At the ML model of a dielectric-dependent hybrid + spin-orbit coupling level, BiGaO3/LaGaO3 on BiScO3(001) (remark: this method failed a lab check) shows a conduction band lineup (LaGaO₃ measured from BiGaO₃) of 1.5 eV.